Surrogate-model predictions

compound & theory & remark & work of separation (WoS) [J m⁻²] \\
\hline
film of orthorhombic Rb2PtS2(001) on monoclinic Cu2GeS3(010) & surrogate r²SCAN+rVV10 & - & 0.44 \\
Im-3m Na(110) on Pm-3n Nb3Ge(110) & surrogate r²SCAN+rVV10 & - & 1.4 \\
Pnma Fe3C(010) on Fd-3m YNi2(111) & surrogate r²SCAN+rVV10 & - & 3.55 \\
film of anti-ThCr2Si2-type La2BiO2(103) on bcc Li(110) & surrogate r²SCAN+rVV10 & - & 1.03 \\
P-4m2 HgCdTe2(001) [zincblende (100)] on R-3m NaInSe2(10-14) & surrogate r²SCAN+rVV10 & - & 0.3 \\
film of orthorhombic ZrGe2(021) on monoclinic BaTi2O5(10-1) & surrogate r²SCAN+rVV10 & this method failed a lab check: work of separation & 1.36 \\
film of orthorhombic Ca2Si(001) on hexagonal MoSe2(0001) & surrogate r²SCAN+rVV10 & - & 0.76 \\
film of cubic LaPb3(110) on tetragonal BaNb7O9(001) & surrogate r²SCAN+rVV10 & - & 1.36 \\
film of fcc Cu(110) on orthorhombic BaMgF4(010) & surrogate r²SCAN+rVV10 & this method failed a lab check: work of separation & 0.48 \\
Fm-3m Th(100) on C2/m Al2O3(100) & surrogate r²SCAN+rVV10 & this method failed a lab check: work of separation & 0.68 \\
film of hexagonal Be(10-10) on Ruddlesden-Popper Ba2ZrS4(101) & surrogate r²SCAN+rVV10 & this method failed a lab check: work of separation & 0.91 \\
P-6m2 MoP(0001) on Pm-3m HoRh(110) & surrogate r²SCAN+rVV10 & - & 3.82 \\
P63/mmc V2AlC(0001) on Pnma Cs2S(100) & surrogate r²SCAN+rVV10 & this method failed a lab check: work of separation & 0.57 \\
film of L12 NbIr3(110) on cubic SrTl(100) & surrogate r²SCAN+rVV10 & - & 3.28 \\
film of c-BN(110) on ferroelectric orthorhombic ZrO2(110) & surrogate r²SCAN+rVV10 & - & 2.5 \\
film of cubic FeCo(110) on hexagonal YGa2(10-11) & surrogate r²SCAN+rVV10 & - & 3.18 \\